Estimates, from a fitted model

Columns: ML-estimated band gap energy [electron-volts]; ML-estimated linear thermal expansion coefficient [10⁻⁶ K⁻¹]; ML-estimated maximum zone-centre phonon frequency [cm-1]; ML-estimated melting temperature T_m [K]; ML-estimated Debye θ [kelvins]
Zn0.99Na0.01Te 2.25 8.3 190 1491 221
Mn2Nd2O7 1.66 8.7 677 1988 521
Ti1.015S1.98Se0.02 0.73 17.0 371 1422 328
Cl8Cs2Hg2Pd 2.53 32.7 360 626 128
MoSb2Se6 0.94 15.5 303 924 172
AsGeRb 0.84 20.1 259 920 220
Ag12As4S13 (space group I-43m, No. 217) 2.05 17.1 367 758 140
EuLi1.4Cu0.6SnSe4 1.70 15.1 310 1087 207
As2FeS 0.34 11.6 384 1193 416
O4S4Tb4Ti 0.97 11.1 591 1914 335
K2Zn3Si2S8 3.81 17.0 572 1140 270
Tm0.95Lu0.05V2BiO8 2.63 6.3 903 1541 352
Rb2ZrBr1.5I4.5 2.21 35.0 206 913 116
ZrS1.4Se0.6 1.51 12.6 327 1561 254
Ba2InTe5Tm 1.33 13.5 197 1385 170
YSiO3 6.36 5.4 958 2079 530
Cu1.92Hg0.49Zn0.49Sn0.18Si0.85Se4 1.34 9.3 432 1157 237
SrHf0.6Zr0.4N2 1.58 9.4 682 2403 496
O7Pr3Pt 2.04 9.4 637 2165 359
Ga0.77Sb1.23Se0.3 0.60 9.2 240 897 230
Ba2Mn2Sb4O10 2.37 11.3 714 1221 269
Ga0.938In0.062As0.05Sb0.95 0.64 6.7 237 928 267
P2Sr2Zn 1.68 13.5 294 1559 314
ZnAg0.8PAu0.2S4 2.52 10.1 547 985 259